Surrogate-model predictions

compound & functional & remark & result \\
\hline
pyrochlore La2Zr2O7 (110) covered by C15 NdPt2 (110) & ML-estimated r²SCAN+rVV10 & this method failed a lab check: work of separation & work per unit area to separate the interface into two free surfaces 1.33 J/m^2 \\
monoclinic TaON (100) covered by tetragonal Ba2OTe (001) & ML-estimated r²SCAN+rVV10 & - & work per unit area to separate the interface into two free surfaces 0.76 J/m^2 \\
Ni (001)/MoB2 (10−14) (rhombohedral MoB2 structure) stack & ML-estimated r²SCAN+rVV10 & this method has passed no lab check, and failed one on pairs that react & reversible work per unit area to separate the interface into two free surfaces 4.34 J/m^2 \\
cubic YbHg (100) covered by Pu2C3-type Y2C3 (100) & ML-estimated r²SCAN+rVV10 & - & work per unit area to separate the interface into two free surfaces 2.2 J/m^2 \\